# A fitted model's guesses for real and hypothetical materials (not first-principles results)

| crystal | symmetry | system | method | result |
|---|---|---|---|---|
| Sn₄Pt₅Ru₃ | Pmmm | (001)-oriented surface | ML-DFT-r2SCAN | E_ads(O) from r2SCAN 1.3 eV |
| DyErSn2Rh4 | I4/mmm | (112) surface | an ML model of the study of adsorption in HSE06 (starting from r2SCAN's structures) | energy of hydrogen adsorption with the Heyd–Scuseria–Ernzerhof (HSE06) functional -0.7 eV |
| HfMgSc₂ | P4/mmm | (001)-oriented surface | ML-RPBE | Ead of H using RPBE -0.7 eV |
| CuMnCl₄ | I4₁/a | (110)-oriented surface | an ML model of the study of adsorption in HSE06+D4 (starting from r2SCAN's structures) | E_ads of CO (HSE06+D4) -0.5 eV |
| MgVNi₂ | Cmcm | (010)-oriented surface | an ML model of the study of adsorption in HSE06 (starting from r2SCAN's structures) | energy of hydrogen adsorption with the Heyd–Scuseria–Ernzerhof (HSE06) functional -0.6 eV |
| Nd₃PSe₂ | Immm | (010)-oriented surface | an ML model of the study of adsorption in HSE06 (starting from r2SCAN's structures) | energy of chlorine adsorption with the Heyd–Scuseria–Ernzerhof (HSE06) functional -1.9 eV |
| Ge₃Te₄ | R3̄m | (101̄1)-oriented surface | ML-RPBE | adsorption energy of CH₃ calculated with the RPBE functional 0.9 eV |
| PbSr₂ | C2/m | (010)-oriented surface | ML-DFT-r2SCAN | E_ads(O) from r2SCAN -2.2 eV |
| InFe9Ge4 | I4/mcm | (110) surface | ML-RPBE | Ead of H using RPBE -0.5 eV |
| Ag₃PdBa₄ | Pmm2 | (112)-oriented surface | an ML model of the study of adsorption in HSE06 (starting from r2SCAN+D4's structures) | CO adsorption energy (HSE06) -1.0 eV |
| BiZnSi | Pnma | (001) surface | ML-RPBE | Ead of H using RPBE 0.2 eV |
| Ni₅Nb₄As₁₆ | P1̄ | (100)-oriented surface | ML-DFT-r2SCAN | NH₃ adsorption energy (r2SCAN) -0.9 eV |
| FePtCu2 | Pmm2 | (111) surface | ML-RPBE | Ead of C using RPBE 2.8 eV |
| LuPtCo | Pnma | (100) surface | an ML model of the study of adsorption in HSE06+D4 (starting from r2SCAN's structures) | E_ads of NH₃ (HSE06+D4) -1.2 eV |
| Bi₂Cs₃ | C2/c | (001)-oriented surface | ML-DFT-r2SCAN | CO adsorption energy (r2SCAN) -0.4 eV |
| Cs4BaAu6 | R-3c | (01-12) surface | an ML model of the study of adsorption in HSE06+D4 (starting from r2SCAN's structures) | E_ads(O) from HSE06+D4 0.9 eV |
| AlCuTm | P6̄2m | (112̄1)-oriented surface | ML-DFT-r2SCAN | E_ads(F) from r2SCAN -2.9 eV |
| Mn₈WTa₃ | P1 | (11̄2)-oriented surface | an ML model of the study of adsorption in HSE06 (starting from r2SCAN's structures) | energy of hydrogen adsorption with the Heyd–Scuseria–Ernzerhof (HSE06) functional -1.0 eV |
| CuCo₆In₂ | C2/m | (201̄)-oriented surface | ML-DFT-r2SCAN | E_ads(H) from r2SCAN -0.4 eV |
| YMn₂Ge | P6₃/mmc | (0001)-oriented surface | ML-DFT-r2SCAN | E_ads(F) from r2SCAN -3.1 eV |
| ordered GaSb₀.₇₅As₀.₂₅ | C2 | (101̄)-oriented surface | ML-DFT-r2SCAN | E_ads(H) from r2SCAN 0.6 eV |
| InGeTe₃ | P2₁/m | (001)-oriented surface | ML-RPBE | Ead of O using RPBE 1.6 eV |
| Ga₇VMnC₂ | P4₃32 | (110)-oriented surface | an ML model of the study of adsorption in HSE06+D4 (starting from r2SCAN's structures) | E_ads(H) from HSE06+D4 -0.5 eV |
| Ni₃Nb | Pm3̄m | (111)-oriented surface | an ML model of the study of adsorption in HSE06+D4 (starting from r2SCAN's structures) | E_ads(N) from HSE06+D4 -1.2 eV |